Compound, Symmetry, System, Functional, Remark, (+/0) level relative to the valence band maximum [eV]
ordered Mg0.2Cd0.8Te, #119, In_{Cd} center, ML-HSE06, further charges may be stable, 1.84
SnGe2N2, #36, V_{N} center, ML-DD-RSH-CAM, further charges may be stable, 1.07
ZnSiN2, #33, N_{Si} center, ML-r²SCAN with HSE06 band edges, further charges may be stable, 2.23
Cs2SnO3, Cmc21, interstitial O, ML-r²SCAN with HSE06 band edges, further charges may be stable, 0.91
cubic perovskite SrSiO3, -, Cl_{O} center, ML-HSE06, further charges may be stable, 4.78
BaMnS3, Fmm2, interstitial Cu, ML-r²SCAN+rVV10 with HSE06 band edges, further charges may be stable, 0.95
SrCaO2, I41/amd, La on Ca's site, ML-r²SCAN with HSE06 band edges, further charges may be stable, 5.03
Y3ONS2, #12, Sc_{Y} center, ML-HSE06, further charges may be stable, 0.21